Approximate values from a learned model for possibly hypothetical materials (not calculations).

the WSi2 (001)/RuSi (100) interface was studied in ML-r2SCAN+rVV10 with HSE06 band edges (remark: this method failed a lab check), where its n-type SBH equals 0.41 eV.

Pm-3m ScPt3(100) on I41/amd In2S3(001) was studied in ML-r2SCAN+rVV10 with HSE06 band edges (remark: this method failed a lab check), where its n-type SBH equals -0.02 eV.

the TaO2 (100)/cubic CdSe (110) interface was studied in ML-r2SCAN+rVV10 with HSE06 band edges (remark: this method failed a lab check), where its n-type SBH equals -0.34 eV.

Within ML-r2SCAN+rVV10 with HSE06 band edges, the YGe (010)/KDyS2 (0001) interface (remark: this method failed a lab check; 4f levels left out) is found to have an n-type SBH of 1.69 eV.